glassy 75SnO2·13.6Al2O3·11.4MgO by ML-r2SCAN+rVV10 (remark: a learned potential made the glass) → elastic modulus 139 GPa